## melt-quenched amorphous ZrHfSiOx (Zr:Hf:Si = 67:18:15)
ML-r2SCAN results
remark: a learned potential made the glass
static k value: 19

## As(0001)/TiS₃ monolayer junction
ML-r2SCAN+rVV10 results
ideal work of separation (unrelaxed): 0.3 J/m2

## Sc₂Ni₂Hg (Cmmm), (010) surface plane
an ML model of the study of adsorption in HSE06+D4 (starting from r2SCAN's structures) results
E_ads(H) from HSE06+D4: -1.0 eV

## In₀.₁₈₇₅Al₀.₆₂₅Ga₀.₁₈₇₅N/AlGaN (Al content 50%) heterojunction (substrate: MgS(10−10))
ML-HSE06 with spin–orbit coupling results
remark: this method failed a lab check
hole barrier from the first layer into the second layer: 0.1 eV

## melt-quenched amorphous Te₀.₄₂S₀.₄₁Ga₀.₁₇
ML-r2SCAN+D3 results
remark: a learned potential made the glass
formation energy: -0.2 eV per atom

## Ba0.5Pb0.5Hf0.25Ti0.75O3/La0.5Bi0.5ScO3 on KTaO3(001)
an ML model of a dielectric-dependent hybrid with spin–orbit coupling results
remark: this method failed a lab check
electron barrier from the first layer into the second layer: 1.4 eV

## Tl₂BiNpSe₄ (P2/m)
ML-r2SCAN+rVV10 results
effective hole mass: 0.9 m_0

## LiCa₃Ti₄O₁₂ (Cm)
ML-r2SCAN+rVV10 results
shear modulus G: 80 GPa

## NiAl(110)/rock salt-type NaF(001)
ML-r2SCAN+rVV10 results
remark: this method failed a lab check
work of separation W_sep: 0.4 J/m2

## melt-quenched amorphous W₀.₇₉C₀.₁₈H₀.₀₃ (2.197 g/cm3)
ML-r2SCAN+rVV10 results
remark: a learned potential made the glass
formation energy: 0.5 eV per atom

## Sr₂Fe₃Si (Fmmm), migration of the Sr vacancy, path: the easiest
ML-r2SCAN on a learned potential's paths results
barrier height for migration: 0.6 eV

## C₁₀H₁₅Cl₂N₃Mn (P-1)
ML-r2SCAN+rVV10 results
effective hole mass: 24 m_0